Every entry in this file is a machine-learned estimate of what the listed functional would return, not a calculated or measured result. Some random noise has been added.

Our ML-predicted r2SCAN meta-GGA estimate of the interface segregation energy for vanadium at an interstitial site at the buried interface of TiN-covered Ge(110) (remark: an idealized interface) is about -3.6 eV.
ML-predicted r2SCAN meta-GGA minimum segregation energy (interface minus semiconductor interior, at the most favourable site) for an extra chromium atom between lattice sites at the interface of Si(001) with an overlayer of CaAl2 (remark: an idealized interface): -1.7 eV.
Modelling interstitial tantalum at the Si(001) face beneath a layer of MoN (remark: an idealized interface) with ML-predicted r2SCAN meta-GGA, one finds that the segregation energy (negative when the best interface site is more stable than a site inside the semiconductor) is -2.5 eV.
For carbon substituting for Si sitting between the LaCu2 (relaxed from COD 1524225) film and the Si(001) surface (remark: an idealized interface), the ML-predicted r2SCAN meta-GGA interfacial segregation energy (energy at the preferred interface site, taking the semiconductor interior as zero) is -1.3 eV.
In ML-predicted r2SCAN meta-GGA, the interface segregation energy (referenced to the dopant inside the semiconductor, negative if the best interface site attracts it) associated with the Al (fcc)/Si(001) heterointerface hosting interstitial hafnium (remark: an idealized interface) is about -2.4 eV.
For reference, the ML-predicted r2SCAN meta-GGA best-site segregation energy for substitutional nitrogen on the Si site at the junction of amorphous TiO2 and Si(001) (remark: an idealized interface; a learned potential made the glass) is about -1.6 eV.
For the ruthenium interstitial at the Ge(111) face beneath a layer of ScIr2 (remark: an idealized interface), the interface segregation energy (referenced to the dopant inside the semiconductor, negative if the best interface site attracts it) expected from ML-predicted r2SCAN meta-GGA is -2.5 eV.
With ML-predicted r2SCAN meta-GGA, the best-site segregation energy (interface minus semiconductor interior) for the Rh/Si(111) heterointerface hosting interstitial tungsten (remark: an idealized interface) is -2.90 eV.
We consider gallium substituting for Si at the plane of contact between Ti3Rh5 and SiGe(001) (remark: an idealized interface), for which the ML-predicted r2SCAN meta-GGA interfacial segregation energy (energy at the preferred interface site, taking the semiconductor interior as zero) is -0.68 eV.
The entry for a substitutional tellurium atom at the interface of Er on Si(001) (remark: an idealized interface) records the ML-predicted r2SCAN meta-GGA bulk-to-interface segregation energy as -3.5 eV.
For the HfGe2 (C49)/Si(001) interface with a single ruthenium interstitial (remark: an idealized interface), the bulk-to-interface transfer energy (dopant energy at the best interface site minus that in the semiconductor) expected from ML-predicted r2SCAN meta-GGA is -2.7 eV.
